Machine-learning estimates, not calculations

| Crystal | Case | Functional | Pairing energy for Fermi level in the middle of the gap (energy released on pairing) [eV] |
|---|---|---|---|
| w-aluminium nitride | indium–tungsten complex (InAl–WAl) | estimated hybrid DFT (HSE06) | 0.01 |